ML estimates for materials that may not exist (not simulated directly)

crystal & space group & theory & reflectance (633 nm) [%] \\
\hline
La$_{15}$Al$_9$Ag$_{17}$ & Pmm2 & ML-r2SCAN & 59.2 \\
TeAuGa & P4/nmm & ML-r2SCAN & 53.8 \\
YAgMg2At4 & R-3m & ML-r2SCAN & 23.0 \\
Ti4FeIr & P4/mmm & ML-r2SCAN & 58.7 \\